The numbers that follow are not calculations or measurements: all are machine-learned estimates of what the specified method would give. Some random noise has been added.

At the estimated r2SCAN+rVV10 level, the separation energy per unit area (after relaxation, impurity kept on the side that minimizes the energy) for a layer of In(101) on a substrate of Ta-ended ε-Fe2N-type Ta2N(0001) with 5.0e14 atoms/cm² of O sandwiched between them (remark: this method has passed no lab check, and failed one on pairs that react) is 1.4 J/m2.
The short answer is that the estimated r2SCAN energy of segregation (dopant at the optimal interface site minus dopant in the semiconductor) for N substituting for Si at the interface of VGe2 on Si(110) (remark: an idealized interface) is -1.8 eV.
Estimated HSE06 predicts the defect binding energy (pair and separate parts all uncharged, positive means bound) for Nb at a site normally held by Hf paired with P substituting for Hf at nearest-neighbour distance in monoclinic HfO2 to be about 1.19 eV.
Modelling Be on a host lattice site at the plane of contact between ScPd (relaxed from COD 1523179) and Ge(111) (remark: an idealized interface) with estimated r2SCAN, one finds that the interfacial segregation energy is -1.26 eV.
The trap binding energy (last interstitial only, all species neutral, positive if trapped) that estimated HSE06 assigns to the Na interstitial held at a complex of one vacancy and two S on adjoining lattice sites in germanium is 2.3 eV.
We consider an extra Cu atom between lattice sites and an extra Ni atom between lattice sites side by side in GaN (P63mc), for which the estimated HSE06 binding energy (neutral pair relative to its separate neutral parts, positive if bound) is about 1.7 eV.
Going by estimated r2SCAN, the interfacial segregation energy for the Fe_i defect at the interface of CaPb3 on Si(001) (remark: an idealized interface) should be -2.0 eV.
According to estimated r2SCAN+rVV10, the work of separation after relaxation for Pb(111) on B-ended aluminium diboride-type VB2(0001) with 5.8 atoms of Ti per square nanometre between them (remark: this method has passed no lab check, and failed one on pairs that react) equals 2.40 J/m2.
Entry for the Re(0001)/rock salt-type NbN(001) boundary decorated with a sheet density of 5.2e14 O atoms per cm² (remark: not checked against measurements): estimated r2SCAN work of separation (relaxed, with the impurity staying on whichever surface gives the lower energy) = 1.50 J/m².
The estimated r2SCAN functional places the segregation energy (energy change on moving the dopant from inside the semiconductor to its most stable interface site) for an interface between Er3Si5 (AlB2 type with ordered vacancies) and Ge(001) containing one Bi atom in place of a host Ge atom (remark: an idealized interface) at -1.5 eV.
If you need the work of adhesion (energy per area to part the interface into relaxed surfaces, leaving the impurity where the energy is lower) for the Sn(100)-on-wurtzite-type ZnO(10-10) interface carrying 11.1 atoms of Mn per square nanometre (remark: this method failed a lab check: a work of adhesion's change between two substrates), estimated r2SCAN+rVV10 gives about 1.37 J/m².
If you need the defect binding energy (pair and separate parts all uncharged, positive means bound) for HfZrO4 (Pc) with Bi occupying one O site sitting right next to substitutional Ag on the Zr site, estimated HSE06 gives 5.6 eV.
Note on SiGe, ordered as zinc blende (the real alloy is random) with Se substituting for Si sitting right next to B on the Si sublattice: pair binding energy (energy of the isolated neutral defects minus that of the neutral pair) with estimated HSE06 is 1.8 eV.
